Surrogate-model predictions

Within ML-predicted HSE06, the Na_Hf-V_O pair in monoclinic HfO2 [P21/c] is found to have an energy gain upon Na_Hf(0) + v_O(+2) → Na_Hf–v_O(+2) of 1.06 eV. Within ML-estimated HSE06, a single Ag atom replacing La next to B substituting for La in hexagonal La2O3 [P-3m1] is found to have a binding energy (positive if they attract) (Ag_La(-2) + B_La(-2) → Ag_La–B_La(-4)) of 0.05 eV.